ML estimates for materials that may not exist

## CaSi3O7 (Pnma)
ML-r2SCAN results
hole mass: 5 m_e

## Ta73B15Y12 glass
ML-r2SCAN results
remark: a learned potential made the glass
density: 13.3 g/cm³

## two-layer TiTeS
ML-r²SCAN+rVV10 results
remark: this method failed a lab check
work of separation: 0.32 J/m²

## TiAl(101) on Ta2C(01−11) (anti-CdI2 structure)
ML-r²SCAN+rVV10 results
remark: this method failed a lab check
work of separation: 3.7 J/m²

## Cs3CaMnBr7 (P-4), O on Br's site
an ML model of the study of a defect (r²SCAN+rVV10, against HSE06's band edges) results
remark: further charges may be stable
defect's formation energy in mid-gap, under the growth that favours it: 1.6 eV

## K2Na2Ta2O7 (R3c)
ML-r²SCAN+rVV10, without spin-orbit coupling, over all directions results
electron effective mass: 0.7 m_e

## amorphous Ta63Te30Nb7 oxide
ML-r²SCAN with HSE06's shift results
remark: a learned potential made the glass; this method failed a lab check
estimated Tauc gap: 4.1 eV

## AgAuF4(110) on an Ag2ZnSiS4(010) substrate
ML-r²SCAN+rVV10 results
remark: this method failed a lab check
work of separation: 0.7 J/m²

## Ca3Ag4In4 (Immm)
ML-r2SCAN results
plasma frequency: 4.6 eV

## BaAu2P4(001)/Nd2O3(0001) stack
ML-r²SCAN+rVV10 with HSE06 band edges results
remark: 4f levels left out
valence offset (film less substrate): 2.3 eV

## S53Zr24Te23 glass
ML-r²SCAN+rVV10 results
remark: a learned potential made the glass
formation energy: -0.9 eV/atom

## GeSb2Te4(0001)/InAs(100) stack
ML-r²SCAN+rVV10 with HSE06 band edges results
valence offset (film less substrate): -0.1 eV